Surrogate-model predictions

| Crystal | Space group | Case | Theory | Migration barrier [eV] |
|---|---|---|---|---|
| 3C-SiC | - | diffusion of the Ta_{C}-V_{C} complex, 2- charge state | estimated DFT (r2SCAN) | 4.46 |
| zinc-blende ZnTe | - | diffusion of interstitial P, 1- charge state | ML-hybrid DFT (HSE06) | 0.72 |
| anatase TiO2 | - | diffusion of interstitial Fe, 2+ charge state | estimated hybrid DFT (HSE06) | 0.85 |
| MgO | Fm-3m | Cu migration by the interstitial mechanism, rock-salt, charge +2 | ML-estimated DFT (r2SCAN) | 0.65 |
| monoclinic ZrO2 | - | diffusion of the Te_{O}-V_{O} complex, 2+ charge state | estimated DFT (r2SCAN) | 2.69 |
| zinc-blende InP | - | diffusion of interstitial S, 2+ charge state | estimated DFT (r2SCAN) | 1.21 |
| diamond-cubic Ge | - | diffusion of the Na_{Ge}-V_{Ge} complex, 1+ charge state | ML-hybrid DFT (HSE06) | 1.82 |
| α-quartz SiO2 | - | diffusion of interstitial Fe, 3+ charge state | estimated hybrid DFT (HSE06) | 0.23 |
| θ-Al2O3 | - | diffusion of interstitial Sb, 1+ charge state | surrogate DFT (r2SCAN) | 0.48 |
| cuprite Cu2O | - | diffusion of interstitial Cr, 2+ charge state | surrogate DFT (r2SCAN) | 0.61 |
| zinc-blende AlAs | - | diffusion of interstitial Co, 1+ charge state | surrogate hybrid DFT (HSE06) | 0.69 |
| GaP | F-43m | Ta migration by the interstitial mechanism, zinc-blende, charge +3 | ML-predicted hybrid DFT (HSE06) | 1.91 |